Estimates, from a fitted model

# ML-estimated static dielectric constant; ML-estimated highest phonon frequency [cm-1]; ML-estimated room-temperature thermal conductivity [W/(cm K)]; ML-estimated average volume per atom [Å^3]
orthorhombic EuHfS3 (#62) | 25.9 353 0.0148 22
Ca4GaB3O10 (Cm) | 9.5 1377 0.0239 11.9
Sn0.8973Ge0.0997Se | 40.2 192 0.0090 27
KYNb2S7 | 19.9 450 0.0101 24
Lu2NiO4 | 17.9 718 0.0341 11.8
Nb0.88Ta0.12NdO4 | 19.2 815 0.0236 13.3
La2O2(HfN2) | 47.2 680 0.0289 15.4
Li2ErAl2FeO7 | 13.1 786 0.0359 10.4